formula; space group; theory; R(450 nm) [%]
Y₃Cu₂Zn₄; C2/m; ML-r²SCAN; 41.5
La6Au2Se3Te; C2/m; ML-r²SCAN+rVV10; 19.7
Cu5Pt2; C2/c; ML-r²SCAN; 57.4
Ni3Zn7; C2/m; ML-r²SCAN; 50.0
Cu₂PtGe; Fm3̄m; ML-r²SCAN; 47.8
Y₄RuTe₃; Cmmm; ML-r²SCAN+rVV10; 38.0
HfTaAg; P4/nmm; ML-r²SCAN; 53.1
LaIrCuAl₅; Imm2; ML-r²SCAN; 56.4
MgZr5Zn4; P4/mmm; ML-r²SCAN; 55.5
Hf₃UAl₂Tc₆; P3̄m1; ML-r²SCAN; 52.2
Ag₂Au₃Sn; Cmmm; ML-r²SCAN; 66.1
Hf₄CoCu₃; P2₁/m; ML-r²SCAN; 47.1